formula; method; density [g/cm3]
a-Si28.2Al8.4O52N11.4; an ML model of a learned potential; 2.5
a-Si27.1La5.5Ti1.7O65.8; an ML model of a learned potential; 2.9
amorphous As72Al17Sr11 oxide; an ML model of a learned potential; 3.6
amorphous Al44Si32Sr24 oxide; an ML model of a learned potential; 3.1
a-Si16.5Sc14.4Ta4.2O65; an ML model of a learned potential; 3.5
amorphous Si54Y40Ti6 oxynitride with 17% N; an ML model of a learned potential; 3.7
amorphous Mg45Si35Al20 oxide; an ML model of a learned potential; 2.7
amorphous As43Sb4Te53; an ML model of a learned potential; 5.5
non-crystalline (Al₂O₃)₀.₄₃₁(Y₂O₃)₀.₂₉₃(SiO₂)₀.₂₇₆; an ML model of a learned potential; 3.7
a-Ge27.3Y7.3O65.5; an ML model of a learned potential; 3.8
a-Si18.1Al12.5Mg7.2O62.2; an ML model of a learned potential; 2.5
a-Si23.4Ba8Sr6.9O61.7; an ML model of a learned potential; 3.5
amorphous Al64As36 oxide; an ML model of a learned potential; 3.3
a-Si30.1Mg2.8Al1.7O65.5; an ML model of a learned potential; 2.2
amorphous Si78Sc22 oxynitride with 40% N; an ML model of a learned potential; 2.9
amorphous germanium-silicon-antimony-selenium-sulfur (36 at.% Ge, 6 at.% Si, 4 at.% Sb, 11 at.% Se and 43 at.% S); an ML model of a learned potential; 3.5